Neither calculated nor measured, every value below is a machine-learned model's estimate of what the named method would find. Some random noise has been added.

This section concerns Rh(111) on Hf-ended SrHfO3(101) (orthorhombic perovskite structure) with 9.0 atoms/nm² of Zr trapped beneath the film (remark: not checked against measurements), whose relaxed film-substrate work of separation in ML-predicted r2SCAN is about 1.6 J/m2.
The predicted work of adhesion (energy per area to part the interface into relaxed surfaces, leaving the impurity where the energy is lower) for the TiN(001)/ζ-Fe2N-type Mo2C(111) junction incorporating F at 0.44 monolayer coverage (remark: not checked against measurements), using ML-predicted r2SCAN, is about 0.95 J/m2.
Entry for Ni(111) on TaN-ended ε-TaN-type TaN(11-21) with 11.4 atoms/nm² of O trapped beneath the film (remark: this method has passed no lab check, and failed one on pairs that react): ML-predicted r2SCAN+rVV10 film-substrate work of separation (including relaxation, with the impurity remaining on the surface where it is more stable) = about 1.2 J/m2.
For reference, the ML-predicted r2SCAN work of separation (relaxed separated slabs minus the joined interface, per unit area, with the impurity on its preferred side) for Ag(001) on fluorite-type CoSi2(111) with S at 5.1 atoms per nm² between them (remark: not checked against measurements) is 0.8 J/m2.
ML-predicted r2SCAN work of separation after relaxation for the In(101)/Co2Si-type Ni2Si(210) interface after the addition of O at a dose of 9.7e14 cm^-2 (remark: not checked against measurements): 1.13 J/m².
For the vanadium-on-Mo substitution next to a vacancy left by a missing Mo atom in MoS2 (P63/mmc) (remark: all defects neutral), the ML-predicted HSE06 binding energy is 0.4 eV.
The ML-predicted HSE06 data give the pair binding energy (energy of the isolated neutral defects minus that of the neutral pair) for a single Pd interstitial next to an interstitial Ta atom in silicon as 0.9 eV.
